Estimates, from a fitted model

Each compound, then its ML-estimated direct band gap [eV]
tetragonal GeO (P4/nmm, No. 129): 3.23
BGdS3: 2.75
trigonal InO8RbTe2 (P-3m1, No. 164): 4.03
Sn0.91Mn0.09S: 1.12
Ti4.8H1.2O11: 3.96
Ni0.92Cr0.08WO4: 2.83
Pnnm FeN2: 1.67
YbLiZr2S6: 1.19
RuSi4: 1.03
Li3Ta0.95Bi0.05O4: 4.44
In0.37Ga1.63O3: 4.66
Bi2Se0.2S2.8: 1.33
Ga3Li6P5: 2.09
ordered Ba0.5Sr0.5AuF5: 4.91
monoclinic TaN0.92F0.08O (P2_1/c, No. 14): 2.69
As1.8Sn0.2F6: 6.14
NaTmP2S6: 3.26
Ge0.2Sn0.8S: 1.37
SrTiH8Br2N4: 3.60
Zn0.07Ga0.93Te0.04As0.96: 1.38
SrSe3: 1.65
SnIF: 3.08
AgIn0.97Sn0.03O2: 2.95
Ga1.81Fe0.19O3: 4.13
Cmce Co0.6Ni2.4V2S8: 0.75
Ge4I6Se: 1.68
Al4C4Ge: 2.87
Sn0.89In0.11S: 1.30
ordered TlInSe0.5Te1.5: 1.02
Ba2IrS4: 1.19
ordered Al0.5In0.5As: 1.77
monoclinic IrSi2.85C0.15As3 (Cm, No. 8): 1.40